Values estimated by a neural network (not first-principles results)

an ML model of a dielectric-dependent hybrid+SOC predicts that NaSbO3/Sr0.5Ca0.5Hf0.5Sn0.5O3 on SrHf0.5Ge0.5O3(001) (remark: this method failed a lab check) has a conduction band discontinuity ΔE$_{c}$ (positive if higher in the second layer) of 3.85 eV.

ML-HSE gives RbTiAg3Te2Se3S2 (P21/m) a predicted band gap E$_{g}$ of 0.94 eV.

ML-r2SCAN+rVV10 gives a (101)-oriented surface of SrCaSn (Pnma) a surface energy per unit area of 0.78 J m-2.

ML-r2SCAN+rVV10 with HSE06 band edges gives monolayer GaTe on ZrN(100) (remark: this method failed a lab check) an E$_{c}$ − E$_{F}$ at the interface of 0.30 eV.